# Approximate values from a learned model for real and hypothetical materials

[ML-r2SCAN] orthorhombic Rb2LiFe2AgSe5 in Pmn2_1: compression modulus = 24.3 GPa